1. VCr₄Se₆S₂ (P6₃/mmc): ML-optB86b-vdW estimated electronic band gap 0.0 eV
2. Be₇Al₃GaSi₇As₁₈ (P6₅): ML-HSE06 (remark: without LO-TO splitting) top zone-centre optical mode 553 cm⁻¹
3. TiAl₃ on top of Ga₂AsP (110): ML-r²SCAN interfacial energy per unit area (γ_int) 1.0 J/m²
4. Ca₃MnNi₃As₉ (C2/c): ML-r²SCAN estimated electronic band gap 0.0 eV
5. MgB₂ on top of SiGe (100): ML-r²SCAN interfacial energy per unit area (γ_int) 0.9 J/m²
6. crystalline IrRu on an a-HfO₂ substrate: ML-r²SCAN (remark: a learned potential made the glass; this method failed a lab check) effective gate work function φm,eff 4.8 eV
7. Ag2HgSiS4 (Pmn21), interstitial H, in the growth that favours it most: ML-r2SCAN with HSE06 band edges (remark: further charges may be stable) formation energy for EF in the middle of the band gap 1.0 eV
8. GeMn₂O₃ (P-31m): ML-r²SCAN enthalpy of formation -1.6 eV atom⁻¹